Approximate values from a learned model for possibly hypothetical materials (not first-principles results):

[ML-r²SCAN+rVV10] Tl2PdTe4Se6S2 (P-1): directionally averaged lattice thermal conductivity κl at 300 K for a monoisotopic composition (Peierls–Boltzmann equation, r2SCAN) = 0.40 W/(m K)
[ML-r²SCAN with hybrid band edges] InP covered by a-Ta0.6Ge0.4O2.3 (remark: a learned potential made the glass; this method failed a lab check): conduction band offset ΔEc (positive if lower in InP) = 2.09 eV
[ML-r²SCAN+rVV10 with HSE06 band edges] R-3 MgTiO3(0001) on P63/mmc MoTe2(0001): valence band offset ΔEv (positive if lower in MoTe2) = -1.53 eV
[ML-r²SCAN+rVV10 with HSE06 band edges] monolayer SnS on Ta(111) (remark: this method failed a lab check): φBn = 0.95 eV
[an ML model of a dielectric-dependent hybrid+SOC] β-Al0.5In0.25Ga1.25O3/β-Al1.25Ga0.75O3 on β-Al0.5Ga1.5O3(−201) (remark: this method failed a lab check): conduction band offset ΔEc (positive if lower in β-Al0.5In0.25Ga1.25O3) = 0.80 eV
[ML-r2SCAN] Y5Al11Ir3Ru17(210) surface (Fmm2): surface energy per unit area = 2.13 J/m^2
[ML-r²SCAN+rVV10] Fm-3m K2SnCl6(110)/Pnma LaScO3(001) interface (remark: this method failed a lab check): W_sep = 0.61 J/m^2
[ML-r2SCAN] PdCoO2 in contact with GaN(10-10): energy per unit interface area = -0.45 J/m^2
[ML-r2SCAN] Ni8RuPt2 (P-1): ωp = 4.24 eV
[ML-r2SCAN] Sc4Ti4TeO16 (P-1): incompressibility = 148 GPa
[ML-r2SCAN] SrCaAuBi (P4/nmm): heat of formation = -0.93 eV/atom
[ML-r2SCAN] V11Sn5(001) surface (P-4m2): surface energy per unit area = 1.43 J/m^2